Within ML-r2SCAN, nitrogen in palladium at 550 K is found to have a free energy of segregation to grain boundaries of -0.38 eV.
Within ML-HSE06 + SOC, In0.5625Ga0.4375As0.0625Sb0.9375/In0.75Al0.25P on AlAs0.3125Sb0.6875(110) (remark: this method failed a lab check) is found to have an electron barrier from the first layer into the second of -0.15 eV.
Within ML-HSE06, the (105) surface of tetragonal Mg3Hg2S5 (I-4m2, no. 119) (from the bulk band edges) is found to have an ionization potential of 6.49 eV.
Within ML-r2SCAN+rVV10, monoclinic ZnCO3·5H2O (P21/c, no. 14) is found to have an electron effective mass of 0.56 m_e.
triclinic Ba3Mg3Sn4TeS13 (P-1, no. 2) was studied in ML-r2SCAN+rVV10, where its formation energy equals -1.29 eV/atom.
monoclinic CsAlSe2 (C2/c, no. 15) was studied in ML-r2SCAN, where its electronic permittivity by r2SCAN equals 3.76.
monoclinic Ba4GeN4 (C2/c, no. 15) was studied in ML-r2SCAN, where its electron effective mass equals 0.64 m_e.
Within ML-r2SCAN, rhombohedral Sc4MnPt2Ag (R-3m, no. 166) is found to have a plasma frequency of 3.93 eV.